Output of a DFT surrogate for real and hypothetical materials (not first-principles results):

| Compound | Space group | Theory | Estimated band gap [eV] |
|---|---|---|---|
| VBO4 | Pnma | ML-r2SCAN+rVV10 | 2.8 |